Estimates, from a fitted model

Chapter 3 focuses on LuP2Pt2, with an ML-estimated C13 of 136 gigapascals.